{"compound": "TlOH·4H2O(100)", "space_group": "P21/c, No. 14", "system": "from the bulk band edges", "method": "ML-DFT-HSE06", "ionization potential (IP) [eV]": 6.66}
{"compound": "AlDyCO(0001)", "space_group": "R-3m, No. 166", "system": "from the bulk band edges", "method": "ML-DFT-HSE06", "remark": "4f levels left out", "ionization potential (IP) [eV]": 3.21}
{"compound": "AlS", "space_group": "Pnnm", "system": "(010) surface, from the bulk band edges", "method": "ML-DFT-HSE06", "ionization potential (IP) [eV]": 6.93}
{"compound": "Sr4BiPO", "space_group": "I4mm", "system": "(110) surface, from the bulk band edges", "method": "ML-r2SCAN+rVV10", "ionization potential (IP) [eV]": 2.34}
{"compound": "CaSb2O6(010)", "space_group": "Pbcn, No. 60", "system": "from the bulk band edges", "method": "ML-DFT-HSE06", "ionization potential (IP) [eV]": 8.93}
{"compound": "NbAlSr4O8(110)", "space_group": "P21/c, No. 14", "system": "from the bulk band edges", "method": "ML-DFT-r2SCAN", "ionization potential (IP) [eV]": 4.61}
{"compound": "Cu2Mo3O12", "space_group": "Pm-3m", "system": "(111) surface, from the bulk band edges", "method": "ML-DFT-HSE06", "ionization potential (IP) [eV]": 9.06}
{"compound": "SrGeF6(01-12)", "space_group": "R-3m, No. 166", "system": "from the bulk band edges", "method": "ML-DFT-HSE06", "ionization potential (IP) [eV]": 10.83}
{"compound": "Sb4OS5(13-1)", "space_group": "C2/m, No. 12", "system": "from the bulk band edges", "method": "ML-r2SCAN+rVV10", "ionization potential (IP) [eV]": 5.24}
{"compound": "RuReAl5O12(111)", "space_group": "P2/c, No. 13", "system": "from the bulk band edges", "method": "ML-DFT-r2SCAN", "ionization potential (IP) [eV]": 5.46}
{"compound": "C12H6KN4O2Se", "space_group": "P21/m", "system": "(001) surface, from the bulk band edges", "method": "ML-r2SCAN+rVV10", "ionization potential (IP) [eV]": 4.51}
{"compound": "MgCaSi(010)", "space_group": "Pnma, No. 62", "system": "from the bulk band edges", "method": "ML-DFT-HSE06", "ionization potential (IP) [eV]": 3.34}
{"compound": "GaYPN(110)", "space_group": "P21/c, No. 14", "system": "from the bulk band edges", "method": "ML-DFT-r2SCAN", "ionization potential (IP) [eV]": 4.21}
{"compound": "BaSrTi3O8", "space_group": "P63mc", "system": "(21-30) surface, from the bulk band edges", "method": "ML-DFT-r2SCAN", "ionization potential (IP) [eV]": 6.18}
{"compound": "BaN6(001)", "space_group": "P21/m, No. 11", "system": "from the bulk band edges", "method": "ML-DFT-r2SCAN", "ionization potential (IP) [eV]": 6.36}
{"compound": "Ir4K12O17(010)", "space_group": "Pmm2, No. 25", "system": "from the bulk band edges", "method": "ML-DFT-r2SCAN", "ionization potential (IP) [eV]": 2.87}
{"compound": "HfAg2CaO4(001)", "space_group": "P2, No. 3", "system": "from the bulk band edges", "method": "ML-DFT-r2SCAN", "ionization potential (IP) [eV]": 4.74}
{"compound": "ZnCa2F6(311)", "space_group": "Cmce, No. 64", "system": "from the bulk band edges", "method": "ML-DFT-HSE06", "ionization potential (IP) [eV]": 9.35}
{"compound": "HfCaSiS5(10-10)", "space_group": "P-3m1, No. 164", "system": "from the bulk band edges", "method": "ML-DFT-r2SCAN", "ionization potential (IP) [eV]": 6.41}
{"compound": "VNa3OS3(010)", "space_group": "Cmc21, No. 36", "system": "from the bulk band edges", "method": "ML-DFT-r2SCAN", "ionization potential (IP) [eV]": 5.49}
{"compound": "Mg2HfO4", "space_group": "Fd-3m", "system": "(100) surface, from the bulk band edges", "method": "ML-DFT-r2SCAN", "ionization potential (IP) [eV]": 7.78}
{"compound": "BaNd2PtO5", "space_group": "P4/mbm", "system": "(310) surface, from the bulk band edges", "method": "ML-DFT-HSE06", "remark": "4f levels left out", "ionization potential (IP) [eV]": 4.63}
{"compound": "ordered Sr0.5Ca0.5Se(120)", "space_group": "Pmn21, No. 31", "system": "from the bulk band edges", "method": "ML-DFT-HSE06", "ionization potential (IP) [eV]": 5.00}
{"compound": "C5H3ClCuNS(100)", "space_group": "P21/c, No. 14", "system": "from the bulk band edges", "method": "ML-DFT-HSE06", "ionization potential (IP) [eV]": 4.74}
{"compound": "Mn2PdTe4O14(30-2)", "space_group": "P21/c, No. 14", "system": "from the bulk band edges", "method": "ML-DFT-HSE06", "ionization potential (IP) [eV]": 7.03}
{"compound": "CaN2H14B2(001)", "space_group": "Pbcn, No. 60", "system": "from the bulk band edges", "method": "ML-DFT-HSE06", "ionization potential (IP) [eV]": 7.58}
{"compound": "W2Sr3O9(100)", "space_group": "C2/c, No. 15", "system": "from the bulk band edges", "method": "ML-DFT-HSE06", "ionization potential (IP) [eV]": 7.29}
{"compound": "RbK2Au3P2", "space_group": "R-3m", "system": "(01-18) surface, from the bulk band edges", "method": "ML-r2SCAN+rVV10", "ionization potential (IP) [eV]": 3.28}
{"compound": "Sr3CuO6(010)", "space_group": "P21/c, No. 14", "system": "from the bulk band edges", "method": "ML-DFT-HSE06", "ionization potential (IP) [eV]": 5.99}
{"compound": "U2K2O7(100)", "space_group": "P21/c, No. 14", "system": "from the bulk band edges", "method": "ML-DFT-HSE06", "ionization potential (IP) [eV]": 4.71}
{"compound": "MnP2O7(111)", "space_group": "Pa-3, No. 205", "system": "from the bulk band edges", "method": "ML-r2SCAN+U", "ionization potential (IP) [eV]": 9.44}
{"compound": "olivine-type MgLiPO4(100)", "system": "from the bulk band edges", "method": "ML-DFT-r2SCAN", "ionization potential (IP) [eV]": 5.74}